# Learned estimates of DFT results for materials that may not exist

## FeCr<sub>2</sub>SiTe<sub>6</sub> [P-31m, trigonal]
ML-DFT-r2SCAN results
predicted band gap E<sub>g</sub>: 0.00 eV